Approximate values: calculated results with some random noise added.

With exchange and correlation described by approximate DFT-HSE06, the segregation energy from bulk Si for the Cu interstitial at the interface between Si₀.₇₅Ge₀.₂₅ and the Si(001) substrate (1.69×10¹⁴ per cm²) (remark: the alloy is an ordered stand-in) is about -0.05 eV.
Estimated energy to transfer the dopant from the InP interior to the interface for substitutional C on the As or P site at the In₀.₅Ga₀.₅As/InP(001) heterointerface (1.43×10¹⁴ per cm²) (approximate DFT-r2SCAN): -0.25 eV.
Density functional theory with approximate DFT-HSE06 puts the energy to transfer the dopant from the GaN interior to the interface for substitutional Sn on the Ga or In site at the In₀.₂₅Ga₀.₇₅N/GaN(0001) heterointerface (2.85×10¹⁴ per cm²) at about -0.22 eV.
System: zinc replacing germanium or silicon at the interface of Si₀.₅Ge₀.₅ grown on (001)-oriented germanium (0.78×10¹⁴ per cm²) (remark: the alloy is an ordered stand-in); functional: approximate DFT-r2SCAN; energy to transfer the dopant from the Si₀.₅Ge₀.₅ interior to the interface: -0.25 eV.
Approximate DFT-HSE06 puts the energy to transfer the dopant from the GaAs interior to the interface for substitutional Zn on the Al or Ga site at the AlAs/GaAs(001) heterointerface (1.56×10¹⁴ per cm²) at 0.00 eV.
The approximate DFT-r2SCAN prediction for the energy to transfer the dopant from the Si₀.₅Ge₀.₅ interior to the interface of P replacing Ge or Si at the interface between Si₀.₅Ge₀.₅ and the Si(001) substrate (1.69×10¹⁴ per cm²) (remark: the alloy is an ordered stand-in) is -0.12 eV.
